Machine-learning estimates, not calculations

formula & theory & remark & work of separation [J/m²] \\
\hline
Pbcn Mo2C(101) on I4/mmm Hf3Te2(001) & ML-estimated r2SCAN+rVV10 & - & 1.5 \\
face-centered cubic Al(111) on a rhombohedral Ni3Se2(11-20) substrate & ML-estimated r2SCAN+rVV10 & - & 3.3 \\
tetragonal Mn2Au(001) on an orthorhombic CrSBr(001) substrate & ML-estimated r2SCAN+rVV10 & this method failed a lab check: work of separation & 0.6 \\
orthorhombic CaAg(001) on a tetragonal LaCuOSe(101) substrate & ML-estimated r2SCAN+rVV10 & this method failed a lab check: work of separation & 1.2 \\
cubic RhSi(110) on a Nowotny–Juza LiZnN(110) substrate & ML-estimated r2SCAN+rVV10 & this method failed a lab check: work of separation & 2.6 \\
CrSi2-type NbGe2(10-10) on an orthorhombic Nb3B4(001) substrate & ML-estimated r2SCAN+rVV10 & - & 3.9 \\
orthorhombic CaAg(010) on an orthorhombic PbCl2(001) substrate & ML-estimated r2SCAN+rVV10 & this method failed a lab check: work of separation & 1 \\
cubic Laves phase MgCu2(111) on a cubic Rb2O(111) substrate & ML-estimated r2SCAN+rVV10 & this method failed a lab check: work of separation & 1.4 \\
CrB-type TaB(010) on a face-centered cubic Al(110) substrate & ML-estimated r2SCAN+rVV10 & - & 4 \\
cubic TmAu(111) on an orthorhombic ThSe2(101) substrate & ML-estimated r2SCAN+rVV10 & this method failed a lab check: work of separation & 1.7 \\
LiYF4(112)/Pb(111) interface & ML-estimated r2SCAN+rVV10 & this method failed a lab check: a work of adhesion's change between two substrates & 0.3 \\
SnO2-ended BaSnO3(001)/Cu(111) interface & ML-estimated r2SCAN+rVV10 & this method failed a lab check: a work of adhesion's change between two substrates & 1.5 \\
orthorhombic ScSi(001) on a cubic BAs(110) substrate & ML-estimated r2SCAN+rVV10 & this method failed a lab check: work of separation & 1.7 \\
cubic BeS(111)B on a hexagonal MoSe2(0001) substrate & ML-estimated r2SCAN+rVV10 & - & 0.5 \\
I4/mmm NbPd3(001) on R-3c LaAlO3(01-12) & ML-estimated r2SCAN+rVV10 & this method failed a lab check: work of separation & 2.2 \\
orthorhombic ScAlO3(001) on a polar orthorhombic ZrO2(110) substrate & ML-estimated r2SCAN+rVV10 & - & 2.5 \\
tetragonal SrGa4(103) on a cubic SrMg(110) substrate & ML-estimated r2SCAN+rVV10 & - & 1.4 \\
orthorhombic Ag3Sn(001) on a cubic RhSi(111) substrate & ML-estimated r2SCAN+rVV10 & - & 2.3 \\
monoclinic TaSb2(001) on a tetragonal TiAl(101) substrate & ML-estimated r2SCAN+rVV10 & - & 3.3 \\
antifluorite Ir2P(111) on a cubic BaF2(111) substrate & ML-estimated r2SCAN+rVV10 & this method failed a lab check: work of separation & 0.4 \\
L12 PaIr3(100) on a monoclinic BiS2(10-1) substrate & ML-estimated r2SCAN+rVV10 & this method failed a lab check: work of separation & 3.2 \\
Cmcm LaRh(001) on I-42d AgAlS2(101) & ML-estimated r2SCAN+rVV10 & this method failed a lab check: work of separation & 1.8 \\
cubic AuZn(100) on a trigonal Hf2N2S(0001) substrate & ML-estimated r2SCAN+rVV10 & this method failed a lab check: work of separation & 1.6 \\
TaN-ended Ta2N(10−11)/La(001) interface & ML-estimated r2SCAN+rVV10 & this method has passed no lab check, and failed one on pairs that react & 2.5 \\